Estimates from a network trained on simulations (not calculations)

- Rb2GeAs2 (Ibam, orthorhombic): ML-r2SCAN+rVV10 elastic constant C13 12 GPa
- MgSc2Tl4Si2O10 (P-1): ML-DFT-r2SCAN elastic constant C13 45 GPa
- CsLi3Ta2Ga2O12 (R3, rhombohedral): ML-DFT-r2SCAN elastic constant C13 55 GPa
- Fe2Ga2Al2O9 (Pbam, orthorhombic): ML-DFT-r2SCAN elastic constant C13 129 GPa
- Sr2Ag2ZrS5 (C2/m): ML-DFT-r2SCAN elastic constant C13 41 GPa
- Sc4Cu2S (Cmmm, orthorhombic): ML-DFT-r2SCAN elastic constant C13 61 GPa
- Bi6Rh7 (R-3m, rhombohedral): ML-DFT-r2SCAN elastic constant C13 89 GPa
- SrRh6Ge4 (P-6m2, hexagonal): ML-DFT-r2SCAN elastic constant C13 141 GPa
- VNiIn4 (Cmcm, orthorhombic): ML-DFT-r2SCAN elastic constant C13 58 GPa
- Zr4C3Se (R-3m): ML-DFT-r2SCAN elastic constant C13 104 GPa
- Tm2O2(SO4) (C2/c): ML-DFT-r2SCAN elastic constant C13 102 GPa
- Ca9Si3N2 (P-3m1): ML-DFT-r2SCAN elastic constant C13 21 GPa